Estimated by a model fitted to DFT

[ML-estimated r2SCAN+rVV10] Ta (110) [Im-3m]/Hf (0001) [P63/mmc] interface: separation work = 4.33 J m⁻²
[ML-estimated r2SCAN+rVV10] K2SO4 (001) [Pnma]/NaMgF3 (001) [Pnma] interface: separation work = 0.32 J m⁻²
[ML-estimated r2SCAN+rVV10] SmRh (110) [Pm-3m]/LaPt2 (111) [Fd-3m] interface: separation work = 2.62 J m⁻²
[ML-estimated r2SCAN+rVV10] Ti2O3 (0001) [R-3c]/NdTe (100) [Fm-3m] interface: separation work = 1.58 J m⁻²
[ML-estimated r2SCAN+rVV10] Ti2AlN (0001) [P63/mmc]/TlI (010) [Cmcm] interface (remark: this method failed a lab check: work of separation): separation work = 1.28 J m⁻²
[ML-estimated r2SCAN+rVV10] film of Cr (110) on Si-ended V3Si (111) (remark: this method has passed no lab check, and failed one on pairs that react): ideal work of separation (W_sep) = 3.93 J m⁻²
[ML-estimated r2SCAN+rVV10] Ti9Se2 (010) [Pbam]/Mg2Sn (110) [Fm-3m] interface (remark: this method failed a lab check: work of separation): separation work = 1.56 J m⁻²
[ML-estimated r2SCAN+rVV10] CaMg2As2 (10-11) [P-3m1]/BaMg2Sb2 (0001) [P-3m1] interface: separation work = 0.89 J m⁻²
[ML-estimated r2SCAN+rVV10] Rh (100) [Fm-3m]/CuAlTe2 (103) [I-42d] interface (remark: this method failed a lab check: work of separation): separation work = 2.91 J m⁻²
[ML-estimated r2SCAN+rVV10] MgTe (10-10) [P63mc]/AgScO2 (01-12) [R-3m] interface: separation work = 0.66 J m⁻²
[ML-estimated r2SCAN+rVV10] HfB2 (0001) [P6/mmm]/LaPt2 (110) [Fd-3m] interface: separation work = 4.48 J m⁻²
[ML-estimated r2SCAN+rVV10] NbIr (100) [P4/mmm]/V3Sb (111) [Pm-3n] interface: separation work = 4.98 J m⁻²
[ML-estimated r2SCAN+rVV10] HfZrO4 (001) [P-1] [baddeleyite (001)]/La2O3 (01-11) [P-3m1] interface: separation work = 2.18 J m⁻²
[ML-estimated r2SCAN+rVV10] Ir3Ge7 (110) [Im-3m]/PbF2 (110) [Fm-3m] interface (remark: this method failed a lab check: work of separation): separation work = 1.06 J m⁻²
[ML-estimated r2SCAN+rVV10] YB4 (100) [P4/mbm]/MnIr (110) [P4/mmm] interface: separation work = 3.36 J m⁻²
[ML-estimated r2SCAN+rVV10] NbSe2 (0001) [P63/mmc]/HoHg (111) [Pm-3m] interface: separation work = 2.27 J m⁻²